Estimates, from a fitted model

Columns: ML-estimated indentation hardness [GPa]; ML-estimated highest phonon frequency [cm-1]; ML-estimated formation enthalpy [eV/atom]; ML-estimated volume modulus [GPa]
Ag0.3Nb0.7N 12.0 672 -0.88 230
Ti0.59Zr0.41B2 24.4 852 -1.08 241
SrNdCuO3 5.5 621 -2.72 95
Ti3V4 3.50 299 -0.01 132
Mn0.798Fe1.862Rh5B2 6.8 497 -0.36 228
Te1.63Ir0.27Rh0.73 3.10 225 -0.38 87
Hf0.72Nb0.28B2 20.8 838 -1.02 260
Eu3Ca3Zr3B2O15 8.8 1055 -3.47 126
CaN 4.75 1076 -0.83 65
beryllium arsenide 6.0 602 -0.28 83
Ti2Al0.96Sn0.04C 4.98 642 -0.74 142
Pb0.4Sn0.4In0.14Ga0.06Te 0.53 67.1 -0.35 37.3
HfSiS4 4.04 579 -1.30 49.8
LaRh3Ge0.9N0.1 4.50 337 -0.75 151
Mg2.34Eu0.66Sb2 2.63 250 -0.77 37.6
In4N3 6.4 573 -0.04 111
Ag8GeO6 2.07 653 -0.51 83
PrIrS (P2_13) 5.4 302 -1.33 133
ZnBi2Se2S2 1.10 289 -0.48 40.2
NdTaS4 2.71 404 -1.64 77
ErCaCrS3 (Cmcm) 3.04 337 -1.87 65
La0.17Ho2.83NbO7 8.8 860 -3.65 139
Bi0.6Sb1.4Pt 5.8 184 -0.49 138
LaRh3Si 4.73 342 -0.85 143